Machine-learning estimates:

Ga3Ba5F19 [I4cm]
functional: ML-r²SCAN shifted to the HSE06 gap
c-axis refractive index at 589 nm: 1.5

Sc2GeS [R-3m]
functional: ML-r2SCAN meta-GGA
transverse sound velocity: 3.6 km s⁻¹